I4/m XeIF7(112) on Pnma SrV2O6(100) by ML-r2SCAN+rVV10 with HSE06 band edges → valence band offset ΔEv (positive if lower in SrV2O6) 0.27 eV
orthorhombic NdScO3(100)/orthorhombic ScAlN2(110) [wurtzite (10-10)] heterostructure by ML-r2SCAN+rVV10 with HSE06 band edges (remark: 4f levels left out) → valence band offset ΔEv (positive if lower in ScAlN2) -1.68 eV
P-4m2 InGaP2(112) [zincblende (110)] on R-3m LiCoO2(10-14) by ML-r2SCAN+rVV10 with HSE06 band edges → valence band offset ΔEv (positive if lower in LiCoO2) 1.40 eV
tetragonal Ba2TiSi2O8(100)/cubic AlAs(110) heterostructure by ML-r2SCAN+rVV10 with HSE06 band edges → valence band offset ΔEv (positive if lower in AlAs) -3.94 eV
orthorhombic YAlO3(001)/cubic HfO2(110) heterostructure, fit 2 by ML-r2SCAN+rVV10 with HSE06 band edges → valence band offset ΔEv (positive if lower in HfO2) -0.63 eV
monoclinic As2Se3(010)/rhombohedral Ca2AsI(10-14) heterostructure by ML-r2SCAN+rVV10 with HSE06 band edges → valence band offset ΔEv (positive if lower in Ca2AsI) -0.85 eV
cubic InP(100)/LiScO2(10-14) (R-3m) heterostructure by ML-r2SCAN+rVV10 with HSE06 band edges → valence band offset ΔEv (positive if lower in LiScO2) 2.52 eV
orthorhombic GdAlO3(100)/rhombohedral Th3N4(0001) heterostructure by ML-r2SCAN+rVV10 with HSE06 band edges (remark: 4f levels left out) → valence band offset ΔEv (positive if lower in Th3N4) -3.06 eV
cubic K2O(110)/cubic In2O3(100) heterostructure by ML-r2SCAN+rVV10 with HSE06 band edges → valence band offset ΔEv (positive if lower in In2O3) 2.00 eV
tetragonal Na2HgO2(001)/orthorhombic Sr2Ta2O7(010) heterostructure by ML-r2SCAN+rVV10 with HSE06 band edges → valence band offset ΔEv (positive if lower in Sr2Ta2O7) 1.84 eV
tetragonal AgAuF4(112)/trigonal Ge2As2Te5(0001) heterostructure by ML-r2SCAN+rVV10 with HSE06 band edges → valence band offset ΔEv (positive if lower in Ge2As2Te5) -1.79 eV
P-1 HfZrO4(101) [baddeleyite (-101)] on F-43m BN(110) by ML-r2SCAN+rVV10 with HSE06 band edges → valence band offset ΔEv (positive if lower in BN) -1.17 eV
tetragonal AgInS2(101)/rhombohedral RbLaSe2(11-20) heterostructure by ML-r2SCAN+rVV10 with HSE06 band edges → valence band offset ΔEv (positive if lower in RbLaSe2) 0.19 eV
I41/a SrZnF4(112) on F-43m GaAs(110) by ML-r2SCAN+rVV10 with HSE06 band edges → valence band offset ΔEv (positive if lower in GaAs) -5.46 eV
4H SiC(11-20)/rhombohedral Bi2Te3(0001) heterostructure by ML-r2SCAN+rVV10 with HSE06 band edges → valence band offset ΔEv (positive if lower in Bi2Te3) -0.35 eV
cubic BeSe(110)/tetragonal AgInSe2(101) heterostructure by ML-r2SCAN+rVV10 with HSE06 band edges → valence band offset ΔEv (positive if lower in AgInSe2) -0.57 eV